Predictions of a model fitted to DFT for known or invented materials (not calculations)

1. a-SiO2/(Ti,Mg)Ox/a-HfO2 (Ti:Mg = 75:25 in the interlayer): ML-r2SCAN meta-GGA (remark: a learned potential made the glass; this method failed a lab check; the HfO2 is largely crystalline) threshold voltage shift ΔVth -0.132 V
2. Sc6Al3Zn2Ni intermetallic in Fm-3m, (110) surface plane: ML-r2SCAN meta-GGA E_vac − EF 3.80 eV
3. GaPSb (Sb fraction 0.75)/In0.5625Al0.375Ga0.0625As0.75P0.25 heterojunction, (001) orientation, at the in-plane lattice constant of AlAs0.375Sb0.625: ML-HSE06 with spin–orbit coupling (remark: this method failed a lab check) valence band step from the second layer to the first layer 0.68 eV
4. bilayer PbSe2I2 (space group 12): ML-r2SCAN+rVV10 (remark: this method failed a lab check) work of separation W_sep 0.225 J/m²
5. Al0.1875Ga0.8125N/In0.25Al0.375Ga0.375N on GaN(10−10): ML-HSE06 with spin–orbit coupling (remark: this method failed a lab check) valence band step from the second layer to the first layer -0.09 eV
6. Ba4Rh intermetallic in Cmce, (100) surface plane: ML-r2SCAN+rVV10 E_vac − EF 2.38 eV
7. melt-quenched amorphous Zr29Al8.6Sr3.3O29.6N29.6: ML-r2SCAN with HSE06's shift (remark: a learned potential made the glass; this method failed a lab check) estimated band gap energy by the Tauc method 3.17 eV
8. CsTeSe3 in P21/c, F_{Se}: ML-r2SCAN+rVV10 with HSE06 band edges (remark: further charges may be stable) (0/-1) level relative to the valence band maximum 0.37 eV
9. zirconium tungsten molybdenum oxide ZrWMoO8 in P-1: ML-r2SCAN meta-GGA (remark: without LO-TO splitting) ω_max(Γ) 1021 1/cm
10. Rh(111) on top of Ti5Si3(10−10): ML-r2SCAN+rVV10 (remark: this method failed a lab check) W_sep 5.35 J/m²
11. cobalt beryllium silicide Co3BeSi4 in I-4m2: ML-r2SCAN meta-GGA plasma frequency ωp 4.75 eV
12. Pt2In2Al intermetallic in P-6: ML-r2SCAN meta-GGA plasma frequency ωp 5.43 eV